Estimated by a model fitted to DFT

SiC (P63mc, hexagonal), migration of the Hf_C–V_C pair, 4H, neutral charge state / ML-estimated r²SCAN / migration barrier: 4.9 eV
Y3Al5O12 (Ia-3d, cubic), interstitial Hf (Hf_i) diffusion, garnet, 2+ charge state / ML-estimated HSE06 / migration barrier: 1.4 eV
ZrN (Fm-3m, cubic), migration of the Sn_Zr–V_Zr pair, rock-salt / ML-r²SCAN / migration barrier: 3.43 eV
SnO (P4/nmm, tetragonal), interstitial Zr (Zr_i) diffusion, tetragonal, 2+ charge state / ML-r²SCAN / migration barrier: 1.13 eV
CaF2 (Fm-3m, cubic), migration of the As_Ca–V_Ca pair, fluorite-type, 1+ charge state / ML-HSE06 / migration barrier: 2.34 eV
GaSb (F-43m, cubic), migration of the W_Ga–V_Ga pair, zinc-blende, 2- charge state / surrogate r²SCAN / migration barrier: 1.96 eV
ZnTe (F-43m), Hf migration by the interstitial mechanism, zinc-blende, charge +2 / estimated r²SCAN / migration barrier: 1.36 eV
GaP (F-43m, cubic), interstitial Br (Br_i) diffusion, zinc-blende, 1+ charge state / estimated r²SCAN / migration barrier: 1.22 eV
MgO (Fm-3m), La migration by the vacancy mechanism, rock-salt, on Mg's site, paired with a vacancy of Mg, charge -1 / ML-predicted r²SCAN / migration barrier: 3.01 eV
CdTe (F-43m, cubic), interstitial Mo (Mo_i) diffusion, zinc-blende, 3+ charge state / ML-estimated r²SCAN / migration barrier: 1.17 eV
La2O3 (P-3m1), Au migration by the interstitial mechanism, hexagonal, charge +3 / ML-estimated HSE06 / migration barrier: 1.45 eV
BAs (F-43m), Cu migration by the vacancy mechanism, zinc-blende, on B's site, paired with a vacancy of B, charge -1 / ML-estimated r²SCAN / migration barrier: 3.52 eV
TiO2 (P42/mnm), P migration by the interstitial mechanism, rutile, charge +1 / estimated r²SCAN / migration barrier: 1.11 eV
In2O3 (Ia-3, cubic), migration of the Ni_In–V_In pair, bixbyite, 2- charge state / surrogate r²SCAN / migration barrier: 2.28 eV
BN (F-43m), La migration by the interstitial mechanism, zinc-blende, charge +3 / ML-estimated HSE06 / migration barrier: 2.95 eV
GeO2 (P3121, trigonal), interstitial C (C_i) diffusion, α-quartz, 4+ charge state / surrogate r²SCAN / migration barrier: 1.31 eV
ZrO2 (P21/c), C migration by the vacancy mechanism, monoclinic, on O's site, paired with a vacancy of O, charge -2 / ML-predicted r²SCAN / migration barrier: 2.93 eV
Si3N4 (P63/m, hexagonal), interstitial Sb (Sb_i) diffusion, β-phase, 1+ charge state / ML-predicted HSE06 / migration barrier: 0.09 eV
Y2O3 (Ia-3, cubic), migration of the P_O–V_O pair, bixbyite, 1- charge state / surrogate HSE06 / migration barrier: 3.13 eV
Sc2O3 (Ia-3), Be migration by the interstitial mechanism, bixbyite, charge +2 / ML-predicted r²SCAN / migration barrier: 1.75 eV
Nb (Im-3m), Se migration by the vacancy mechanism, bcc, on Nb's site, paired with a vacancy of Nb / ML-predicted r²SCAN / migration barrier: 1.19 eV
Ga2O3 (C2/m, monoclinic), interstitial P (P_i) diffusion, β-phase, 1- charge state / ML-r²SCAN / migration barrier: 0.86 eV
ZnS (F-43m), Ge migration by the interstitial mechanism, zinc-blende, charge +1 / estimated r²SCAN / migration barrier: 0.73 eV
GaAs (F-43m), Cd migration by the interstitial mechanism, zinc-blende, charge +2 / estimated r²SCAN / migration barrier: 0.56 eV
ZnO (P63mc, hexagonal), interstitial Sn (Sn_i) diffusion, wurtzite, neutral charge state / ML-r²SCAN / migration barrier: 0.9 eV
Ge (Fd-3m), Mo migration by the interstitial mechanism, diamond-cubic, charge +2 / ML-predicted HSE06 / migration barrier: 1.09 eV
Al2O3 (C2/m, monoclinic), interstitial I (I_i) diffusion, θ-phase, 1+ charge state / ML-r²SCAN / migration barrier: 0.38 eV
ZrSiO4 (I41/amd, tetragonal), interstitial Ge (Ge_i) diffusion, zircon-type, 4+ charge state / surrogate r²SCAN / migration barrier: 1.03 eV
TaN (P-6m2), vanadium migration by the vacancy mechanism, WC-type, on N's site, paired with a vacancy of N / surrogate r²SCAN / migration barrier: 4.62 eV
LiTaO3 (R3c, rhombohedral), interstitial Na (Na_i) diffusion, rhombohedral, 1+ charge state / ML-estimated r²SCAN / migration barrier: 1.44 eV
LaAlO3 (R-3c, rhombohedral), interstitial W (W_i) diffusion, rhombohedral, 3+ charge state / estimated r²SCAN / migration barrier: 2.93 eV
TiC (Fm-3m, cubic), migration of the P_C–V_C pair, rock-salt / ML-r²SCAN / migration barrier: 4.28 eV